Formula; Space group; Functional; Predicted Eg (direct) [eV]
MgY2GeO6; R-3; ML-HSE06; 6.57
CuSbI; R-3m; ML-HSE06; 0.78
La2Pb3S6; C2/m; ML-r2SCAN+rVV10; 2.09
Al8H10N8O2; P21/c; ML-HSE06; 4.92
Sn3Th2Li15S10; R-3m; ML-r2SCAN; 1.00
CaBa2As2; P21/c; ML-HSE06; 2.12
ZnNa6H8; Fm-3m; ML-HSE06; 4.08
Pu2UCu2S6; C2/m; ML-HSE06; 1.54
PdNiF4; P-1; ML-r2SCAN+U; 1.59
Zn5V2O4Se8; Cmce; ML-r2SCAN; 0.98
Mn6HgO7; Pmc21; ML-HSEsol; 1.48
Mn2CdSr3O8; P4mm; ML-r2SCAN+U; 0.98